# Approximate values from a learned model for known or invented materials (not simulated directly)

Calculations on WIr on AlGaSb2(110) with ML-r2SCAN yield an areal energy density of the interface of 0.85 J m⁻².